| Compound | Symmetry | Method | Shear modulus μ [GPa] |
|---|---|---|---|
| Zr3TiSnMo3P3Ru3 | P2/m | ML-r2SCAN+rVV10 | 98 |
| NbNi₂Si₂ | Ibam, #72 | ML-r2SCAN+rVV10 | 88 |
| MoO₇RbRe | Cmc2₁, #36 | ML-r2SCAN+U+rVV10 | 19.5 |
| Fe₅Ge₂Ru₅Ta₈ | P3m1, #156 | ML-DFT (r2SCAN) | 105 |
| LiSrOF | Pnma | ML-DFT (r2SCAN) | 35.6 |
| CoPZr₄ | P4/mcc, #124 | ML-DFT (r2SCAN) | 45.9 |
| N₃TaTh | R3c, #161 | ML-r2SCAN+D4 | 83 |
| As₆Ca₂MnO₂₄Ti₃ | P3₁, #144 | ML-r2SCAN+U | 38.7 |